Machine-learning estimates, not calculations

We ran surrogate r2SCAN+rVV10 on P6/mmm NbAu2(11-20) on R-3m MgCN2(01-12) (remark: this method failed a lab check: work of separation) and found that its work of separation is 0.88 J m-2.
When cubic PtIn2(111) on a cubic NbIr3(100) substrate is calculated with surrogate r2SCAN+rVV10, the work of separation is 3.17 J m-2.
We ran surrogate r2SCAN+rVV10 on orthorhombic RuB2(001) on a tetragonal NbTe4(111) substrate and found that its work of separation is 2.04 J m-2.
When cubic Li(100) on a tetragonal Mn3Ga(001) substrate is calculated with surrogate r2SCAN+rVV10, the work of separation is 1.96 J m-2.
When tetragonal W2B(211) on a tetragonal LaOCl(001) substrate is calculated with surrogate r2SCAN+rVV10 (remark: this method failed a lab check: work of separation), the work of separation is 0.71 J m-2.
We ran surrogate r2SCAN+rVV10 on cubic Pd(111) on a trigonal SiO2(10-10) substrate (remark: this method failed a lab check: work of separation) and found that its work of separation is 2.3 J m-2.
We ran surrogate r2SCAN+rVV10 on the Sr(111)–rutile-structured GeO2(100) interface (remark: this method failed a lab check: a work of adhesion's change between two substrates) and found that its work of separation is 2.35 J m-2.
We ran surrogate r2SCAN+rVV10 on cubic V(110) on a tetragonal MoO2(100) substrate and found that its work of separation is 4.53 J m-2.